Within ML-r2SCAN with HSE06's shift, SiO<sub>2</sub>-B<sub>2</sub>O<sub>3</sub>-Al<sub>2</sub>O<sub>3</sub>-ZnO glass (16.4 mol% B<sub>2</sub>O<sub>3</sub>, 15.1 mol% Al<sub>2</sub>O<sub>3</sub> and 9.2 mol% ZnO, balance SiO<sub>2</sub>) (remark: a learned potential made the glass; this method failed a lab check) is found to have a predicted Tauc gap of 6.14 eV.
La<sub>2</sub>O<sub>3</sub>/P<sub>2</sub>O<sub>5</sub>-doped SiO<sub>2</sub> glass (6.7 mol% La<sub>2</sub>O<sub>3</sub> and 4.4 mol% P<sub>2</sub>O<sub>5</sub>) was studied in ML-r2SCAN with HSE06's shift (remark: a learned potential made the glass; this method failed a lab check), where its predicted Tauc gap equals 6.73 eV.
amorphous As39Si15Sb10Te36 was studied in ML-r2SCAN with HSE06's shift (remark: a learned potential made the glass; this method failed a lab check), where its predicted Tauc gap equals 0.80 eV.
amorphous P60B40 oxide was studied in ML-r2SCAN with HSE06's shift (remark: a learned potential made the glass; this method failed a lab check), where its predicted Tauc gap equals 7.57 eV.
Within ML-r2SCAN with HSE06's shift, La<sub>2</sub>O<sub>3</sub>/P<sub>2</sub>O<sub>5</sub>-doped SiO<sub>2</sub> glass (7.1 mol% La<sub>2</sub>O<sub>3</sub> and 2.2 mol% P<sub>2</sub>O<sub>5</sub>) (remark: a learned potential made the glass; this method failed a lab check) is found to have a predicted Tauc gap of 6.68 eV.
Within ML-r2SCAN with HSE06's shift, amorphous Al63Lu37 oxynitride with 50% N (remark: a learned potential made the glass; this method failed a lab check) is found to have a predicted Tauc gap of 3.88 eV.
La<sub>2</sub>O<sub>3</sub>-HfO<sub>2</sub>-Al<sub>2</sub>O<sub>3</sub> glass (36.1 mol% HfO<sub>2</sub> and 13.1 mol% Al<sub>2</sub>O<sub>3</sub>, balance La<sub>2</sub>O<sub>3</sub>) was studied in ML-r2SCAN with HSE06's shift (remark: a learned potential made the glass; this method failed a lab check), where its predicted Tauc gap equals 5.35 eV.
As<sub>50</sub>Ge<sub>38</sub>Sb<sub>12</sub> glass was studied in ML-r2SCAN with HSE06's shift (remark: a learned potential made the glass; this method failed a lab check), where its predicted Tauc gap equals 0.46 eV.
Within ML-r2SCAN with HSE06's shift, amorphous Ga52Zr48 oxide (remark: a learned potential made the glass; this method failed a lab check) is found to have a predicted Tauc gap of 4.93 eV.
Within ML-r2SCAN with HSE06's shift, Sn<sub>0.77</sub>Ga<sub>0.16</sub>In<sub>0.07</sub>O<sub>1.885</sub> glass (remark: a learned potential made the glass; this method failed a lab check) is found to have a predicted Tauc gap of 2.25 eV.
amorphous Cu96Ir4 oxynitride with 82% N was studied in ML-r2SCAN with HSE06's shift (remark: a learned potential made the glass; this method failed a lab check), where its predicted Tauc gap equals 2.13 eV.
Within ML-r2SCAN with HSE06's shift, B<sub>2</sub>O<sub>3</sub>-CaO-Al<sub>2</sub>O<sub>3</sub> glass (39.9 mol% B<sub>2</sub>O<sub>3</sub> and 5.1 mol% Al<sub>2</sub>O<sub>3</sub>, balance CaO) (remark: a learned potential made the glass; this method failed a lab check) is found to have a predicted Tauc gap of 6.65 eV.